Estimates from a network trained on simulations for materials that may not exist.

MgNiAl₂ in Pnma, neutral Mg vacancy defect (Vac_Mg), Mg-rich
functional: ML-r2SCAN meta-GGA
defect formation enthalpy ΔHf: 1.36 eV

BeZnP₂ in Pca2₁, neutral P vacancy defect (Vac_P), P-rich
functional: ML-r²SCAN+rVV10
defect formation enthalpy ΔHf: 2.02 eV

KMnN₂ in P6₃/mmc, neutral N vacancy defect (Vac_N), N-rich
functional: ML-r2SCAN meta-GGA
defect formation enthalpy ΔHf: 0.66 eV

MgPt2AsAl in I-4m2, neutral Pt vacancy, Pt-rich
functional: ML-r2SCAN meta-GGA
defect formation enthalpy ΔHf: 1.19 eV

AgHgO2 in C2/m, neutral O vacancy, O-rich
functional: ML-r2SCAN meta-GGA
defect formation enthalpy ΔHf: 1.11 eV

Ba2Sc3Tl3Sn2Po10 in R3m, neutral Po vacancy, Po-rich
functional: ML-r2SCAN meta-GGA
defect formation enthalpy ΔHf: 2.10 eV

AlCr₃N₄ in P4/mmm, neutral N vacancy defect (Vac_N), N-rich
functional: ML-r2SCAN meta-GGA
defect formation enthalpy ΔHf: 1.61 eV

RuCo₇ in Fmmm, neutral Co vacancy defect (Vac_Co), Co-rich
functional: ML-r2SCAN meta-GGA
defect formation enthalpy ΔHf: 1.60 eV

La2Cd2AsPO2 in P4mm, neutral O vacancy, O-rich
functional: ML-r2SCAN meta-GGA
defect formation enthalpy ΔHf: 6.55 eV

Sr₄As₂Se in Cc, neutral Se vacancy defect (Vac_Se), Se-rich
functional: ML-r²SCAN+rVV10
defect formation enthalpy ΔHf: 5.06 eV

La₂Mn₂O₃Se₂ in I4/mmm, neutral O vacancy defect (Vac_O), O-rich
functional: ML-r2SCAN meta-GGA
defect formation enthalpy ΔHf: 5.52 eV

PbBi₂O₄ in P2/c, neutral O vacancy defect (Vac_O), O-rich
functional: ML-r2SCAN meta-GGA
defect formation enthalpy ΔHf: 3.10 eV